Estimates for ideal, clean interfaces

Crystal; Functional; Remark; Work of separation [J/m²]
trigonal ZrTe2(0001) on top of trigonal Ni2In3(0001); ML-r2SCAN+rVV10; -; 0.7
I-42d AgInSe2(110) on P-3m1 TiS2(0001); ML-r2SCAN+rVV10; -; 0.25
Zr(0001) on Mo2B(101) (CuAl2 structure); ML-r2SCAN+rVV10; this method has passed no lab check, and failed one on pairs that react; 4.75
tetragonal TaAs(101) on top of orthorhombic ThSe2(100); ML-r2SCAN+rVV10; this method failed a lab check: work of separation; 1.5
orthorhombic LaCrO3(100) on top of orthorhombic GdScO3(001); ML-r2SCAN+rVV10; -; 3.11
P-62m TaN(11-20) on Cmcm CaAg(010); ML-r2SCAN+rVV10; -; 1.9
cubic ScRh3(100) on top of TaN(10-10) (P-6m2); ML-r2SCAN+rVV10; -; 3.09
tetragonal K2UO4(001) on top of trigonal BaMg2As2(10-11); ML-r2SCAN+rVV10; -; 0.71
Zr(0001) coating on Ta-terminated Ta2N(0001); ML-r2SCAN+rVV10; this method has passed no lab check, and failed one on pairs that react; 4.51
orthorhombic LaInO3(001) on top of orthorhombic BaZnF4(010); ML-r2SCAN+rVV10; -; 1.09
P4mm PbTiO3(100) on R-3m RbLaS2(10-14); ML-r2SCAN+rVV10; -; 0.8
Fm-3m CoSi2(111) on P42/nmc Nb4O5(201); ML-r2SCAN+rVV10; -; 1.98
cubic HoS(100) on top of cubic CaS(100); ML-r2SCAN+rVV10; this method failed a lab check: work of separation; 1.42
monoclinic Ca3WO6(10-1) on top of orthorhombic LaScO3(001); ML-r2SCAN+rVV10; -; 2.78
P4/mmm TaRu(111) on I41/amd Mg2NF(001); ML-r2SCAN+rVV10; this method failed a lab check: work of separation; 2.59
tetragonal Nb5Ge3(110) on top of orthorhombic TiGe2(111); ML-r2SCAN+rVV10; -; 3.53
cubic NaH(100) on top of tetragonal ScVO4(101); ML-r2SCAN+rVV10; -; 0.92
cubic VIr3(110) on top of cubic LaN(100); ML-r2SCAN+rVV10; this method failed a lab check: work of separation; 3.32
cubic LaPt2(100) on top of rhombohedral Bi(0001); ML-r2SCAN+rVV10; -; 1.57
tetragonal TiAl3(101) on top of orthorhombic YCuS2(100); ML-r2SCAN+rVV10; this method failed a lab check: work of separation; 1.39
Cu(001) on O-ended PdCoO2(0001) (delafossite structure); ML-r2SCAN+rVV10; this method has passed no lab check, and failed one on pairs that react; 3.43
P63/mmc Be(10-11) on I4/mmm MoSi2(101); ML-r2SCAN+rVV10; -; 3.5
hexagonal LiPd(0001) on top of hexagonal Sr(0001); ML-r2SCAN+rVV10; -; 2.58
orthorhombic ScGe(010) on top of hexagonal SrAgP(10-10); ML-r2SCAN+rVV10; this method failed a lab check: work of separation; 1.02
tetragonal RuIn3(101) on top of tetragonal Ca4Bi2O(001); ML-r2SCAN+rVV10; -; 0.97
C2/m TaAs2(20-1) on R-3m YOF(0001); ML-r2SCAN+rVV10; this method failed a lab check: work of separation; 0.33
Fm-3m Co2FeAl(110) on P63/m Nb3Se4(10-10); ML-r2SCAN+rVV10; -; 1.9
cubic CdTe(111)B on top of rhombohedral KNdTe2(0001); ML-r2SCAN+rVV10; -; 0.51
Pnma TiSi(001) on I4/mcm Ni2B(110); ML-r2SCAN+rVV10; -; 3.7
cubic LuPd(110) on top of orthorhombic TiGe2(010); ML-r2SCAN+rVV10; -; 2.33
tetragonal FeNi(100) on top of cubic TbMg(111); ML-r2SCAN+rVV10; -; 3.18
R-3 MnTiO3(01-12) on Fm-3m BaF2(110); ML-r2SCAN+rVV10; -; 0.82